At the ML-r²SCAN+rVV10 level, YTiTe2 (space group P-3m1) shows a cohesion energy of 4.80 eV per atom.

At the ML-r2SCAN meta-GGA level, La₁₂As₄Se₉S₃ (space group Fm-3m) shows a cohesion energy of 5.44 eV per atom.

According to ML-r²SCAN+rVV10, CoCuH₁₂C₁₅N₉Cl (space group P-1) has a cohesion energy of 5.04 eV per atom.

According to ML-r2SCAN meta-GGA, CsNaMgVPO₇ (space group C2) has a cohesion energy of 5.19 eV per atom.

According to ML-r²SCAN+rVV10, In₂Bi₂SeS₄ (space group C2) has a cohesion energy of 3.30 eV per atom.

At the ML-r²SCAN+rVV10 level, Rb2NiTe2 (space group C2) shows a cohesion energy of 3.09 eV per atom.

At the ML-r²SCAN+rVV10 level, SnCl4·5H2O (space group C2/c) shows a cohesion energy of 3.51 eV per atom.

At the ML-r2SCAN meta-GGA level, AuInCu3 (space group P21/m) shows a cohesion energy of 3.51 eV per atom.

At the ML-r2SCAN meta-GGA level, Mg₂AgZn₃ (space group P4/mmm) shows a cohesion energy of 1.84 eV per atom.

According to ML-r2SCAN meta-GGA, V₂Ag₃ (space group I4/mmm) has a cohesion energy of 3.50 eV per atom.

At the ML-r²SCAN+rVV10 level, Ni₂Mo₃Se (space group I4₁md) shows a cohesion energy of 5.15 eV per atom.

According to ML-r²SCAN+rVV10, KBa₂I₅ (space group P2₁/c) has a cohesion energy of 3.57 eV per atom.

According to ML-r2SCAN meta-GGA, Cs₃K(LaF₄)₄ (space group Pm) has a cohesion energy of 5.37 eV per atom.

According to ML-r2SCAN meta-GGA, Sc₃RhN (space group Cmcm) has a cohesion energy of 5.67 eV per atom.

According to ML-r2SCAN meta-GGA, Hf5MgCo6 (space group Immm) has a cohesion energy of 5.50 eV per atom.

At the ML-r2SCAN meta-GGA level, Cd3Cu3F5 (space group P1) shows a cohesion energy of 3.22 eV per atom.

According to ML-r2SCAN meta-GGA, La₇Ga₃₅Mo₂O₂₉ (space group Pm) has a cohesion energy of 4.84 eV per atom.

At the ML-r2SCAN meta-GGA level, BaTe₂Al (space group Cmcm) shows a cohesion energy of 3.72 eV per atom.

According to ML-r2SCAN meta-GGA, Pt₂InMg (space group P-6m2) has a cohesion energy of 4.57 eV per atom.

According to ML-r²SCAN+rVV10, Ta₃Ti₇Ga₃Zn₃ (space group P-62m) has a cohesion energy of 4.87 eV per atom.

At the ML-r2SCAN meta-GGA level, La₆Ti₆VCoIr₁₀ (space group Pmmm) shows a cohesion energy of 6.29 eV per atom.

According to ML-r2SCAN meta-GGA, CrSb₂N₄ (space group C2/m) has a cohesion energy of 3.90 eV per atom.

According to ML-r2SCAN meta-GGA, Th2Zr4Po3O9 (space group R3) has a cohesion energy of 6.73 eV per atom.

According to ML-r2SCAN meta-GGA, Ga₃ZrO₆ (space group R-3) has a cohesion energy of 5.45 eV per atom.

At the ML-r²SCAN+rVV10 level, Mg₉Ca₂O₁₀(OH)F (space group R-3m) shows a cohesion energy of 5.31 eV per atom.

At the ML-r²SCAN+rVV10 level, Rb₂HBO₃ (space group C2/m) shows a cohesion energy of 4.66 eV per atom.

At the ML-r2SCAN meta-GGA level, HoTaO₄ (holmium orthotantalate) (space group C2/m) shows a cohesion energy of 7.43 eV per atom.

According to ML-r²SCAN+rVV10, H27C27S5N5O13 (space group P212121) has a cohesion energy of 4.82 eV per atom.

According to ML-r²SCAN+rVV10, Ag₂TaSiTe₅ (space group P-1) has a cohesion energy of 3.72 eV per atom.

According to ML-r2SCAN meta-GGA, Lu3B3N (space group P3m1) has a cohesion energy of 6.20 eV per atom.

At the ML-r2SCAN meta-GGA level, Sc₄ZrNi₅ (space group P4/mmm) shows a cohesion energy of 4.96 eV per atom.

According to ML-r²SCAN+rVV10, C₁₂H₁₀Cu₃F₃N₆ (space group P-1) has a cohesion energy of 4.89 eV per atom.